To the reader: each result here is what a machine-learned model estimates the named functional would give, not a calculation or measurement. Some random noise has been added.

With ML-estimated HSE06 hybrid DFT, the binding energy (positive if they attract) (between neutral defects) for a S-site vacancy neighboring substitutional Ga on the Zn site in zinc-blende ZnS is 1.1 eV.
The E_b (positive = bound) for neutral pair from neutral constituents obtained with ML-estimated HSE06 hybrid DFT for a vacancy of In next to interstitial Mn in CuAu-I ordered InGaAs2 (P-4m2, an ordered alloy) is 3.8 eV.
For Zr on In's site next to interstitial Al in bixbyite In2O3 (Ia-3), we find the ML-estimated HSE06 hybrid DFT pairing energy (neutral pair from neutral constituents, positive means attraction) to be about -1.3 eV.
For a complex of a bromine-for-oxygen substitution and a tungsten-for-titanium substitution in rutile titanium dioxide, ML-estimated HSE06 hybrid DFT gives the binding energy (positive if they attract) (between neutral defects) as 1.79 eV.
Using ML-estimated HSE06 hybrid DFT, we find that the pairing energy (neutral pair from neutral constituents, energy cost of separating the pair) for the S(Se)–Ta(W) pair in 2H-tungsten(IV) selenide (P6_3/mmc) is 0.3 eV.
Going by ML-estimated HSE06 hybrid DFT, the binding energy of the complex (> 0 is attractive) for neutral defects for Zn on Si's site next to interstitial Mn in Si2N2O (Cmc21) should be about 6.1 eV.
We report the ML-estimated HSE06 hybrid DFT binding energy (neutral defects, energy released on pairing) for the Zn–Mn complex (Zn$_\text{N}$–Mn$_\text{i}$) in sinoite (disilicon dinitride oxide) as 4.65 eV.
[ML-estimated HSE06 hybrid DFT] The E_b (positive if bound) for neutral defects for a defect pair of a Cl interstitial and a Sb substitutional on Ce (Cl_i–Sb_Ce) in ceria (CeO2) is about 2.67 eV.
Note that the ML-estimated HSE06 hybrid DFT binding energy E_b (positive if bound) for neutral pair from neutral constituents for the complex formed by a substitutional Cr impurity at the Hf site and Mo at an interstitial site (Cr_Hf–Mo_i) in monoclinic HfO2 is about 5.9 eV.
For reference, the ML-estimated HSE06 hybrid DFT binding energy E_b for neutral pair from neutral constituents (> 0 is attractive) for the vacancy-phosphorus pair (VAs–PAs) in CuAu-type In0.5Ga0.5As (ordered alloy) is 0.1 eV.
Within the ML-estimated HSE06 hybrid DFT approximation, the complex binding energy (energy released on pairing) for neutral defects for the palladium-tantalum pair (Pd_B–Ta_B) in zinc-blende BN takes the value 1.5 eV.
Question: For an Al–Bi defect pair (Al$_{i}$–Bi$_{N}$) in hexagonal BN, what is the binding energy (neutral defects, positive = bound) in ML-estimated HSE06 hybrid DFT? Answer: 1.2 eV.
Modelling a Be dopant on an In site complexed with the Ta interstitial in ZB indium monophosphide with ML-estimated HSE06 hybrid DFT, one finds that the binding energy (positive if they attract) (between neutral defects) is 1.72 eV.
The predicted pair binding energy for neutral defects (positive means attraction) for the Au–Pt complex (Au_Cd–Pt_i) in zincblende CdTe (F-43m), using ML-estimated HSE06 hybrid DFT, is 1.5 eV.
As for an indium-site vacancy next to an arsenic-for-oxygen substitution in bixbyite indium sesquioxide (Ia-3), the binding energy E_b for neutral defects (> 0 is attractive) with ML-estimated HSE06 hybrid DFT comes out at 6.7 eV.
